Si₆Sn₂PoTe₇ in #160, (0001) facet by ML-r2SCAN+rVV10 => specific surface energy 0.24 J/m²
gadolinium cobalt oxide Gd₁₂CoO₂₀ in #107 by ML-r2SCAN+U => effective mass of a hole (m*h) 3.9 m₀
Bi in R-3m, dilute Zr solute by ML-r2SCAN+rVV10 => enthalpy of solution from the pure element 0.82 eV
amorphous Al–Si–O–N (22.1 at.% Al, 18.8 at.% Si, 36.1 at.% O and 23.1 at.% N) by ML-DFT (r2SCAN) (remark: a learned potential made the glass) => formation energy per atom -2.23 eV/atom
Ti-K-Au-Bi compound TiKAuBi in #216 by ML-hybrid DFT (HSE06) => estimated band gap 0.24 eV
BaKAgTiS₄ in #15 by ML-r2SCAN, without spin-orbit coupling, averaged at 300 K, over all directions => average effective mass of holes 1.41 m₀
titanium gallium silicide TiGa₂Si₂ in #139, (114) facet by ML-DFT (r2SCAN) => work function Φ 4.37 eV
B₂O₂S in #2, (101̄) facet by ML-DFT (r2SCAN) => ionization energy 6.63 eV